Surrogate-model predictions

[ML-predicted r2SCAN] zinc-blende GaSb, interstitial Sn (Snᵢ) diffusion, neutral charge state: migration barrier = 0.73 eV
[ML-HSE06] monoclinic HfO₂ [P2₁/c], Li(Hf)–As(O) complex: Eb ((As(O)-Li(Hf))⁴⁺ formed from As(O)⁵⁺ + Li(Hf)¹⁻, > 0 is attractive) = 6.04 eV
[ML-predicted HSE06] alpha-quartz O₂Si [P3₂21], Naᵢ–P(Si) complex: Eb ((P(Si)-Naᵢ)²⁻ formed from P(Si)¹⁻ + Naᵢ¹⁻, > 0 is attractive) = 0.53 eV
[estimated r2SCAN] rock-salt MgO, O-vacancy-assisted migration of O-site Cl, 3+ charge state: migration barrier = 2.27 eV
[surrogate HSE06] tungstenite (S₂W) [P6₃/mmc], Mo(W)–C(S) complex: Eb (neutral defects, > 0 is attractive) = -0.06 eV
[ML-predicted HSE06] α-GaN, Ti(Ga)–Ba(Ga) complex: Eb (neutral defects, > 0 is attractive) = 2.7 eV
[ML-predicted HSE06] hafnon (HfO₄Si), Lu(Hf)–Al(Si) complex (remark: shallow levels aren't counted): (1-/2-) CTL above the VBM = 1.19 eV
[surrogate HSE06] zinc-blende SZn, Zn-vacancy-assisted migration of Zn-site Sr, 2- charge state: migration barrier = 1.77 eV
[surrogate r2SCAN] ZrO2 [P42/nmc], Mn migration by the interstitial mechanism, tetragonal, charge +2: migration barrier = 2.15 eV
[ML-estimated HSE06] HfO₄Zr [Pc], Cuᵢ–Ta(Hf) complex, ordered arrangement of the alloy atoms: Eb (neutral defects, > 0 is attractive) = 0.67 eV
[surrogate HSE06] h-BN [P63/mmc], Al on B's site next to Zr on B's site: Eb ((Al(B)-Zr(B))⁰ formed from Al(B)⁰ + Zr(B)⁰, > 0 is attractive) = 0.58 eV
[surrogate HSE06] zinc-blende AsGa [F4̄3m], Hᵢ–Fe(Ga) complex: Eb ((Fe(Ga)-Hᵢ)⁰ formed from Fe(Ga)¹⁻ + Hᵢ¹⁺, > 0 is attractive) = 0.94 eV
[ML-HSE06] InGaZnO4 [P2/m], Sc on Ga's site next to Sr on Zn's site, an ordered alloy: Eb ((Sc(Ga)-Sr(Zn))⁰ formed from Sc(Ga)⁰ + Sr(Zn)⁰, > 0 is attractive) = 0.04 eV
[ML-predicted HSE06] 4H-SiC [P63mc], B on Si's site next to Zn on Si's site (remark: shallow levels aren't counted): (1-/2-) CTL above the VBM = 1 eV
[ML-predicted HSE06] diamond cubic Si [Fd-3m], interstitial Cu next to interstitial Na (remark: shallow levels aren't counted): (1+/0) CTL above the VBM = 0.95 eV
[ML-predicted HSE06] β-N₄Si₃ [P6₃/m], Feᵢ–Mg(Si) complex: Eb (Fermi energy at mid-gap, > 0 is attractive) = 1.85 eV